Values estimated by a neural network for materials that may not exist:

ML-r²SCAN predicts that Cu2ZnGaS4 (I-42m) has a reflectance (633 nm) of 9 %.
ML-r2SCAN+rVV10 shifted to the HSE06 gap gives CsPrTeCl₂ (Pnma, No. 62) a birefringence at 589 nm of 0.3.